Machine-learning estimates for known or invented materials (not calculations)

With ML-r2SCAN meta-GGA, we obtain for ZrAl2MgN4 [P-3m1, #164] an estimated band gap of 1.8 eV.
Calculations on Cu7Ga8Sc4Zr2Y2 [Cmce, #64] with ML-r2SCAN meta-GGA yield a plasma frequency of 2.6 eV.
Calculations on CaSn2O2(PO4)2 [Fddd] with ML-r²SCAN+rVV10 yield an estimated band gap of 3.6 eV.
Calculations on CaBiO(CO3)F [Pca21] with ML-r2SCAN meta-GGA yield an estimated band gap of 3.4 eV.
Calculations on GdKFr2Cl6 [Fm-3m, #225] with ML-r²SCAN+rVV10 yield a shear modulus of 9 GPa.
Calculations on MgS0.8125Se0.1875/InAs0.25P0.75 on InP(001) with ML-HSE06 + SOC (remark: this method failed a lab check) yield a hole barrier from the first layer into the second of -1.7 eV.
Calculations on MnNiCr2Se6 [R3] with ML-r2SCAN meta-GGA (remark: without LO-TO splitting) yield a highest zone-center phonon frequency of 262 cm⁻¹.
Calculations on Mn15O16 [Immm, #71] with ML-r²SCAN+rVV10 yield a mean lattice thermal conductivity with one isotope of each element at 300 K by the Boltzmann equation in r2SCAN of 8 W/(m K).